{"compound": "Ag2Yb3(210) slab", "space_group": "P4/mbm, #127", "method": "ML-RPBE", "hydrogen adsorption energy calculated with the RPBE functional [eV]": -0.61}
{"compound": "SrCaSi2Se6", "space_group": "C2/c, #15", "method": "ML-r2SCAN+U", "remark": "without LO-TO splitting", "highest phonon wavenumber at q = 0 (without LO–TO splitting) [1/cm]": 474}
{"compound": "Ca2Pd2Ta", "space_group": "C2/c", "system": "(110) surface", "method": "ML-r2SCAN", "vacuum work function [eV]": 2.55}
{"compound": "P6_3mc CdS(10-10) on C2/m CuNbO3(110)", "method": "ML-r2SCAN+rVV10 with HSE06 band edges", "Ev(film) - Ev(substrate) [eV]": -0.13}
{"compound": "Fm-3m Rb2S(110)/Fm-3m Co2FeAl(110)", "method": "ML-r2SCAN+rVV10", "remark": "this method failed a lab check", "work of separation per unit area [J m-2]": 1.08}
{"compound": "Li2Rh2Al", "space_group": "R-3m", "system": "(01-15) surface", "method": "an ML model of the study of adsorption in HSE06+D4 (starting from r2SCAN's structures)", "E_ads(O) from HSE06+D4 [eV]": -1.10}
{"compound": "In3Cd2Rb3Cs9F25", "space_group": "R3, #146", "system": "at 300 K", "method": "ML-r2SCAN", "phonon thermal conductivity of the isotopically pure crystal [W/(m·K)]": 0.51}
{"compound": "In0.8125Al0.1875As/In0.4375Ga0.5625P on In0.875Al0.125As(001)", "method": "ML-HSE06 with spin–orbit coupling", "remark": "this method failed a lab check", "Ec(second layer) - Ec(first layer) [eV]": 0.30}
{"compound": "Sc4Ba11Te5", "space_group": "Cc, #9", "method": "ML-r2SCAN+rVV10", "estimated band-gap energy [eV]": 0.00}
{"compound": "BaF2(110) (fluorite type) with an Ir(111) overlayer", "method": "ML-r2SCAN+rVV10 with HSE06 band edges", "Schottky barrier to the conduction band [eV]": 4.55}
{"compound": "GaKSi7P2", "space_group": "P2_1/m, #11", "system": "temperature: 300", "method": "ML-r2SCAN", "isotope-pure κph at T = 300 K, averaged over directions (BTE, r2SCAN) [W/(m·K)]": 9.6}
{"compound": "monolayer InSe on Ag(100)", "method": "ML-r2SCAN+rVV10", "Wad (unrelaxed) [J m-2]": 0.60}